## InGa7SnPt3 (P6/mmm, hexagonal)
ML-r2SCAN results
shear modulus: 24 GPa